Surrogate-model predictions

At the surrogate r2SCAN+rVV10 level, a titanium diboride (10-12) (P6/mmm)/barium oxide (100) (Fm-3m) stack (remark: this method failed a lab check: work of separation) shows an interface separation energy of 1.72 J m-2.
According to surrogate r2SCAN+rVV10, a niobium-germanium(110) (Pm-3n)/silica(001) (I-42d) stack (remark: this method failed a lab check: work of separation) has an interface separation energy of 2.72 J m-2.